Surrogate-model predictions

formula & functional & remark & work of separation [J/m²] \\
\hline
SrGa$_4$(112) grown on SnF$_4$(001) & surrogate r2SCAN+rVV10 & this method failed a lab check: work of separation & 1.06 \\
SnS$_2$(0001) grown on rhombohedral Ga$_2$O$_3$(0001) & surrogate r2SCAN+rVV10 & - & 0.34 \\